| formula | space group | system | method | result |
|---|---|---|---|---|
| tetragonal Y2BC2 | I4/mmm | - | ML-r²SCAN | predicted band gap 0.00 eV |
| NdSb3Te6 | R3m | Nd migration by the interstitial mechanism, charge: 2, path: the easiest | ML-HSE06 on a learned potential's paths | migration barrier 1.05 eV |
| orthorhombic Li2Mg2Al | Cmcm | - | ML-r²SCAN | shear modulus 27.1 GPa |
| rhombohedral Th5CdGe4 (10-11) surface | R3m | - | an ML model of the study of adsorption in HSE06 (starting from r2SCAN's structures) | adsorption energy of F by HSE06 -2.71 eV |